Surrogate-model predictions

h-BN (P63/mmc), O on N's site next to interstitial vanadium (V, which isn't a vacancy) / ML-estimated DFT-HSE06 / binding energy (positive if they attract) (Fermi level at the valence band's top): -2.56 eV
Ga1 N1, molybdenum–vacancy complex (MoGa–VN) / estimated DFT-HSE06 / binding energy (positive if they attract) (Mo_Ga(+1) + v_N(+1) → Mo_Ga–v_N(+2)): 0.21 eV